Ga(010)/monolayer MoS$_{2}$ by ML-r2SCAN+rVV10 -> ideal work of separation (unrelaxed) 0.53 J m-2
Ir(100)/monolayer GeSe by ML-r2SCAN+rVV10 -> ideal work of separation (unrelaxed) 3.39 J m-2
monolayer MoSi2N4 on Al(100) by ML-r2SCAN+rVV10 -> ideal work of separation (unrelaxed) 0.30 J m-2
Pb(111)/monolayer MoSe$_{2}$ by ML-r2SCAN+rVV10 -> ideal work of separation (unrelaxed) 0.43 J m-2
monolayer MoSSe (S side down) on Nb(100) by ML-r2SCAN+rVV10 -> ideal work of separation (unrelaxed) 3.50 J m-2
TaS$_{2}$/monolayer ZrNCl by ML-r2SCAN+rVV10 -> ideal work of separation (unrelaxed) 0.24 J m-2
PdTe$_{2}$/monolayer PtSe$_{2}$ by ML-r2SCAN+rVV10 -> ideal work of separation (unrelaxed) 0.31 J m-2
Cu(100)/monolayer SnSe$_{2}$ by ML-r2SCAN+rVV10 -> ideal work of separation (unrelaxed) 3.07 J m-2
W(100)/monolayer GaSe by ML-r2SCAN+rVV10 -> ideal work of separation (unrelaxed) 4.58 J m-2
monolayer WSi2N4 on IrO2(110) by ML-r2SCAN+rVV10 -> ideal work of separation (unrelaxed) 0.55 J m-2
Sn(100)/monolayer BiOCl by ML-r2SCAN+rVV10 -> ideal work of separation (unrelaxed) 0.27 J m-2
ZrSiS/monolayer PtS$_{2}$ by ML-r2SCAN+rVV10 -> ideal work of separation (unrelaxed) 0.28 J m-2
monolayer BiOI on VN(100) by ML-r2SCAN+rVV10 -> ideal work of separation (unrelaxed) 0.39 J m-2
VSe$_{2}$/monolayer TiS$_{3}$ by ML-r2SCAN+rVV10 -> ideal work of separation (unrelaxed) 0.31 J m-2
monolayer ZrSe2 on Ir(100) by ML-r2SCAN+rVV10 -> ideal work of separation (unrelaxed) 1.80 J m-2
PdBi$_{2}$/monolayer GaSe by ML-r2SCAN+rVV10 -> ideal work of separation (unrelaxed) 0.27 J m-2